A fitted model's guesses for possibly hypothetical materials (not simulated directly).

ML-r2SCAN run on orthorhombic Gd4GaSbS9 in Aea2, orthorhombic finished: hole mass = 3.4 m0